Estimates, from a fitted model

For each compound: ML-estimated C11 [gigapascals]; ML-estimated heat of formation [eV/atom]
V₃Sb₇ 146 -0.15
YbHf3AlW6O27 157 -2.7
BaHo2SrS5 100 -2.4
Ca₀.₁₂Mn₂.₄₃Al₁.₄₈₅Fe₀.₄₇Si₃Sb₀.₄₉₅O₁₂ (space group No. 230) 269 -2.8
CuCoFe 208 0.02
In₀.₁₇Ga₀.₈₃NO₀.₀₅₂ 308 -0.64
Co₀.₈W₃.₂ 464 0.07